Learned estimates of DFT results for known or invented materials (not simulated directly)

| Crystal | Symmetry | Theory | Gravimetric heat capacity at constant volume (298 K) [J g⁻¹ K⁻¹] |
|---|---|---|---|
| Y2V2O7 | Fd-3m | ML-r2SCAN+U | 0.55 |